| crystal | space group | functional | result |
|---|---|---|---|
| orthorhombic Ag3Sn(100)/SiO2(100) (P43212) | - | ML-r²SCAN+rVV10 | shortest interfacial contact distance 2.08 Å |
| MnPd8Si2 | C2/m, no. 12 | ML-DFT-r2SCAN | elastic stiffness constant C13 126 GPa |